ML-r²SCAN predicts that SnGa<sub>35</sub>La<sub>2</sub>N<sub>39</sub> (No. 164) has a bulk modulus of 183 GPa.
ML-r²SCAN predicts that Mg<sub>2</sub>Hf<sub>4</sub>N<sub>5</sub> (No. 12) has a bulk modulus of 206 GPa.
ML-r²SCAN gives CaEu3Sc3B2Rh9 (F-43m) a bulk modulus of 132 GPa.
ML-r²SCAN predicts that Ag<sub>3</sub>Hf<sub>7</sub>Cs<sub>3</sub>Te<sub>5</sub>S<sub>6</sub> (No. 11) has a bulk modulus of 45.2 GPa.